Estimates from a network trained on simulations for materials that may not exist (not first-principles results):

[ML-r2SCAN+rVV10 with HSE06 band edges] TiIr₃(110)/rhombohedral GeTe(112̄0) contact (remark: this method failed a lab check): Schottky barrier height for electrons = 0.61 eV
[ML-r²SCAN] rhombohedral Mg₂Zn₃Ga (0001) surface (space group R3̄m): *OH adsorption energy ΔE from r2SCAN = -1.11 eV